Surrogate-model predictions

| Compound | Method | Remark | Work of separation [J/m²] |
|---|---|---|---|
| Y2C(0001) with a LiTl(111) overlayer | ML-estimated r2SCAN+rVV10 | - | 1.8 |
| P-62m TaN(10-10) on Pnma LaScO3(001) | ML-estimated r2SCAN+rVV10 | this method failed a lab check: work of separation | 2.37 |
| BeO(10-10) with a BaSe3(100) overlayer | ML-estimated r2SCAN+rVV10 | - | 0.5 |
| interface between Na(110) and InTaO4(−111) | ML-estimated r2SCAN+rVV10 | this method failed a lab check: a work of adhesion's change between two substrates | 1.49 |